Surrogate-model predictions

Task: estimate the ML-HSE06 result for a vacancy left by a missing O atom directly beside a single Ag atom replacing Hf in monoclinic HfO2 (remark: shallow levels aren't counted).
Answer: location of ε(+2/+1) above the valence band edge 0.36 eV